Q: What does ML-r²SCAN give for BaZn(CN2)2 (space group Cmcm)?
A: The enthalpy of formation is -0.54 eV atom⁻¹.

Task: estimate the ML-r²SCAN with HSE06 band edges result for Cl on S's site in AgMg2GaS4 (space group I-42m) (in the growth that favours it most) (remark: further charges may be stable).
Answer: defect formation enthalpy with the Fermi energy at midgap 0.92 eV

Task: estimate the ML-r²SCAN result for RaGeS3 (space group P21/c).
Answer: optical permittivity ε_opt 4.75

Task: estimate the ML-r²SCAN+rVV10 with HSE06 band edges result for Cd(0001) on MgF2(101).
Answer: E_c − E_F at the interface 2.63 eV